{"compound": "InS4SbSr", "space_group": "Cc, no. 9", "method": "ML-r2SCAN+rVV10", "electron band mass [m0]": 0.84}
{"compound": "C12H9BrCl3BiO", "space_group": "P-1, no. 2", "method": "ML-r2SCAN+rVV10", "electron band mass [m0]": 3.9}
{"compound": "NH4TlSSe4·2H2O", "space_group": "P212121, no. 19", "method": "ML-r2SCAN+rVV10", "electron band mass [m0]": 0.67}
{"compound": "CLiN3Si3", "space_group": "Cmc21, no. 36", "method": "ML-r²SCAN", "electron band mass [m0]": 0.59}
{"compound": "HgNiO6Te", "space_group": "P-4m2, no. 115", "method": "ML-r²SCAN", "electron band mass [m0]": 0.98}
{"compound": "AsGaSiSn", "space_group": "P3m1, no. 156", "method": "ML-r2SCAN+rVV10", "electron band mass [m0]": 0.111}
{"compound": "BeO3Pt", "space_group": "Pnma, no. 62", "method": "ML-r²SCAN", "electron band mass [m0]": 1.52}
{"compound": "Mg7Mn3O13V3", "space_group": "R3, no. 146", "method": "ML-r²SCAN", "electron band mass [m0]": 0.48}